These calculated values have been blurred a little, so none is exact.

Approximate r²SCAN+rVV10 with HSE06 band edges predicts the valence band offset ΔEv (positive if lower in LaOCl) for monolayer LaOCl stacked on monolayer ZrNCl (remark: this method failed a lab check: barrier for holes) to be 0.49 eV.
Estimated valence band offset ΔEv (positive if lower in Hg₀.₅Mg₀.₅S₀.₈₇₅Se₀.₁₂₅) for an InP/Hg₀.₅Mg₀.₅S₀.₈₇₅Se₀.₁₂₅ heterostructure on InP(110) (approximate HSE06 + SOC): 0.58 eV.
Question: For the Nᵢ-Nᵢ associate in aluminum nitride (AlN), what is the pair binding energy (> 0 is attractive) for Fermi level at the valence band maximum in approximate HSE06? Answer: 0.80 eV.
Based on approximate r²SCAN+rVV10 with HSE06 band edges, the electron injection barrier for a V₂AlC (0001) [P6₃/mmc]/GeTe (112̄0) [R3m] Schottky contact (remark: this method failed a lab check: a barrier's change between two metals on one substrate) is estimated at about 0.46 eV.
Next is the F_O-Mg_Hf associate in hafnium oxide (HfO₂) (Pca2₁, #29), where approximate HSE06 puts the transition level (1-/3-) below Ec at 0.02 eV.
As for the C_Si-Oᵢ associate in 4H-silicon carbide (remark: C_Si–O_i(+1) can rearrange into a lower defect; C_Si–O_i can rearrange into a lower defect), the donor level (1+/0) above Ev with approximate r2SCAN comes out at 0.54 eV.
Here the acceptor level (0/1-) above Ev for the S_O-V_O associate in α-quartz silica (P3₂21, #154) is given by approximate PBE0 as about 7.8 eV.
